{"compound": "non-crystalline Hf₀.₄₉Ca₀.₄₂B₀.₀₉O₀.₈₃₃N₀.₄₆₈", "method": "ML-r2SCAN with HSE06's shift", "remark": "a learned potential made the glass; this method failed a lab check", "predicted Tauc gap [eV]": 3.67}
{"compound": "non-crystalline 52.7Al₂O₃-47.3ZrO₂ (mol%)", "method": "ML-r2SCAN with HSE06's shift", "remark": "a learned potential made the glass; this method failed a lab check", "predicted Tauc gap [eV]": 5.51}